Machine-learning estimates, not calculations

| Formula | Symmetry | System | Method | Binding energy (positive if they attract) (between neutral defects) [eV] |
|---|---|---|---|---|
| ferroelectric orthorhombic hafnium dioxide | - | defect pair of B at the Hf position and Sr at the Hf position | surrogate HSE06 | 1.86 |
| alpha-aluminium oxide | R-3c | defect pair of Ca at the Al position and Mo at the Al position | ML-HSE06 | 4.04 |